Machine-learning estimates, not calculations

crystal & functional & separation work [J/m^2] \\
\hline
cubic Mo3Ge(100)/tetragonal MoO2(100) interface & estimated r²SCAN+rVV10 & 2.78 \\